Estimates for ideal, clean interfaces

1. LaSeF (0001) (P6_3/mmc) with a SrS (100) (Fm-3m) overlayer: surrogate r2SCAN+rVV10 work of separation 0.73 J/m²
2. Fm-3m Yb(111) on I4/mmm MoSi2(001): surrogate r2SCAN+rVV10 work of separation 2.88 J/m²
3. P63/mmc AuSn(10-11) on Cmcm LaRh(010): surrogate r2SCAN+rVV10 work of separation 2.25 J/m²
4. BaMg2Sb2 (0001) (P-3m1) with a SrMg2As2 (10-11) (P-3m1) overlayer: surrogate r2SCAN+rVV10 work of separation 0.86 J/m²
5. P6/mmm VB2(10-11) on P4mm BaTiO3(110): surrogate r2SCAN+rVV10 (remark: this method failed a lab check: work of separation) work of separation 1.29 J/m²
6. Al2TiO5 (010) (Cmcm) with a MgV2O6 (001) (C2/m) overlayer: surrogate r2SCAN+rVV10 work of separation 1.19 J/m²
7. YScO3 (100) (Pnma) with a BP (110) (F-43m) overlayer: surrogate r2SCAN+rVV10 work of separation 1.46 J/m²
8. Ca3Ti2O7 (100) (Cmc2_1) with a TiSe (10-10) (P6_3/mmc) overlayer: surrogate r2SCAN+rVV10 (remark: this method failed a lab check: work of separation) work of separation 0.32 J/m²
9. Pa-3 PdAs2(100) on Imma NiFe2O4(100) [spinel (110)]: surrogate r2SCAN+rVV10 (remark: this method failed a lab check: work of separation) work of separation 1.21 J/m²
10. Pr2O2S (0001) (P-3m1) with a CaSnO3 (0001) (R-3) overlayer: surrogate r2SCAN+rVV10 work of separation 0.83 J/m²
11. SrCaGe (001) (Pnma) with a PdAs2 (111) (Pa-3) overlayer: surrogate r2SCAN+rVV10 (remark: this method failed a lab check: work of separation) work of separation 1.77 J/m²
12. CoSi (111) (P2_13) with a HfB2 (0001) (P6/mmm) overlayer: surrogate r2SCAN+rVV10 work of separation 5.45 J/m²